Task: estimate the ML-r²SCAN result for Ba3In2Al2 (C2/m, monoclinic).
Answer: elastic constant (C11) 48 GPa

Q: What does ML-r²SCAN give for Zr4Zn2Ni2Ag5 (P4/mmm, tetragonal)?
A: The permittivity at 633 nm (ε1) is -3.2.

Q: What does ML-r²SCAN give for Sr2GaFe10SiRh2C (P-6m2)?
A: The largest spin moment within a sphere is 2.77 μB.

Q: What does ML-r2SCAN+rVV10 give for a (110) slab of Ga2TeF4 (P4/nmm, tetragonal)?
A: The filled surface states above valence top is 0.272 eV.

Q: What does ML-r²SCAN give for NdAgW2O8 (C2/m)?
A: The longitudinal sound speed is 4.55 km/s.

Q: What does ML-r2SCAN+U give for BaYCrF4 (I4mm, tetragonal)?
A: The magnetisation is 0.141 T.

Q: What does ML-r²SCAN give for Sc9PtRh23 (P321, trigonal)?
A: The wavelength (dip in reflectance) is 439 nm.

Task: estimate the ML-r2SCAN+rVV10 result for BaAu2O(BO3)2 (R32).
Answer: volume 14.7 Å³/atom